ML-r2SCAN predicts that MnFeMoPt (Cmcm) has an imaginary relative permittivity (2nk) at 633 nm of 33.6.
ML-r2SCAN gives La2Zn4Ga3Sn (P-4m2) an imaginary relative permittivity (2nk) at 633 nm of 27.2.
ML-r2SCAN gives Mg4AlP (P4/mcc) an imaginary relative permittivity (2nk) at 633 nm of 24.2.
ML-r2SCAN predicts that V4Zn2Cr6Mo6Au5 (R-3m) has an imaginary relative permittivity (2nk) at 633 nm of 30.8.
ML-r2SCAN predicts that CeRu3Si2 (P6/mmm) has an imaginary relative permittivity (2nk) at 633 nm of 20.6.
ML-r2SCAN predicts that Sc12Cd2In6AuO12 (I-42m) has an imaginary relative permittivity (2nk) at 633 nm of 11.2.
ML-r2SCAN+rVV10 gives Ba4Zn3Sb8 (P-4m2) an imaginary relative permittivity (2nk) at 633 nm of 4.0.
ML-r2SCAN predicts that Ni2IrRu5 (Cmmm) has an imaginary relative permittivity (2nk) at 633 nm of 42.5.